Output of a DFT surrogate (not simulated directly).

Q: What does ML-r²SCAN+rVV10 with HSE06 band edges give for an Au (111) contact to 1L WSSe (S side down) (remark: this method failed a lab check)?
A: The Schottky barrier Φn is 0.6 eV.

Task: estimate the ML-r²SCAN+rVV10 result for CsSr2Br5 in I4/mcm.
Answer: effective mass of electrons 0.4 m_0

Q: What does ML-DFT-HSE06 give for Cr₂InGa₂RhF₁₈ in P321, #150?
A: The high-frequency relative permittivity is 2.4.

Task: estimate the ML-r²SCAN+U result for MnGa₃O₆ in P1̄, #2.
Answer: G-modulus 73 GPa

Q: What does ML-DFT-r2SCAN give for BaLa₂CoS₅ in I4/mcm, #140 (T = 300 K)?
A: The lattice thermal conductivity without isotope scattering is 1.5 W m⁻¹ K⁻¹.

Q: What does ML-r²SCAN+rVV10 give for Sr₃GaAs₃ in Cmce, #64?
A: The predicted band-gap energy is 0.9 eV.

Q: What does ML-DFT-r2SCAN give for a (010)-oriented surface of Cu₄Ta₃ZnO₁₂ in C2/m, #12?
A: The E_surf is 1.0 J/m2.

Q: What does ML-r²SCAN+rVV10 give for bilayer Sb₃SiTe₆ (remark: this method failed a lab check)?
A: The separation energy per unit area is 0.32 J/m2.